{"compound": "MgScGaS4 (magnesium scandium gallium sulfide)", "space_group": "Pnma", "method": "ML-r²SCAN+rVV10 and r²SCAN", "m*_pol (electron) [m_0]": 1.22}